Estimates, from a fitted model

Columns: ML-estimated Young modulus [GPa]; ML-estimated energy of formation [eV/atom]; ML-estimated volume per atom [Å^3]
Al6P = 100 -0.14 18.20
Nd3VO7 = 150 -3.44 14.13
Sc0.26Yb1.74Ge2O7 = 180 -2.86 12.54
Ti0.9Sn0.1 = 130 -0.21 17.79
SbNbCr2O8 = 270 -2.31 10.77
cubic Mn0.54C0.0304W0.3496V0.08N (space group #225) = 240 -0.55 10.59
Ba0.42Ni4Sb9.1Sn2.9 = 110 -0.26 23.1
La2Ta4O13 = 220 -3.35 12.96
Tm3Cr3PtC5 = 200 -0.50 12.91
SrFe2Ge2 = 110 -0.34 18.60